Estimates from a network trained on simulations for possibly hypothetical materials (not first-principles results):

Formula	Space group	Case	Method	Remark	Result
LuCa deposited on a-SiO2	-	-	ML-r²SCAN	a learned potential made the glass	unrelaxed W_sep 3.31 J/m^2
crystalline Hf3Nb deposited on a-Al2O3, interfacial oxygen 7 nm⁻²	-	-	ML-r²SCAN	a learned potential made the glass; this method failed a lab check	EWF 3.46 eV
KNbNiTeSe	I4/mmm, no. 139	-	ML-HSE	-	predicted energy band gap 0.00 eV
Tl2Nb8O21	C2/m, no. 12	diffusion of interstitial Tl, ion charge: 1, path: the easiest	ML-r2SCAN on a learned potential's paths	-	activation barrier for hopping 1.05 eV
Ba2CaAs2	Ibam	-	ML-r2SCAN+rVV10	-	ΔH_f -1.34 eV per atom
Y3TeSe2	Immm	-	ML-HSE	-	predicted energy band gap 0.00 eV
GdSi/AlGaN2(10-10)	-	-	ML-r²SCAN	-	energy per unit interface area 0.83 J/m^2
TiNbCu6AgTe8	P-43m, no. 215	interstitial H atom (H_i)	an ML model of the study of a defect (r2SCAN+rVV10, against HSE06's band edges)	further charges may be stable	defect formation enthalpy at mid-gap E_F under the growth conditions most favourable to the defect 1.83 eV
Ag2ScInO4	P-3m1	Zr on Sc's site	ML-DD-RSH-CAM	further charges may be stable	(+1/0) CTL above the VBM 2.88 eV
Be3Si deposited on a-HfSiO4	-	-	ML-r²SCAN	a learned potential made the glass	unrelaxed W_sep 2.00 J/m^2
AlZr3N4	Pm-3m, no. 221	neutral Zr monovacancy (V_Zr), μ_Zr at the Zr-rich limit	ML-r²SCAN	-	defect formation energy 1.19 eV
HfGeF4Cl2	P1, no. 1	-	ML-r²SCAN	-	ΔH_f -2.83 eV per atom